Values estimated by a neural network for real and hypothetical materials (not calculations)

With ML-PBE0, we obtain for CsLi2O3Sc (space group Ama2) an estimated band gap of 5.93 eV.
Calculations on Be3CoSe4 (space group I-42m) with ML-HSE06 yield an estimated band gap of 2.89 eV.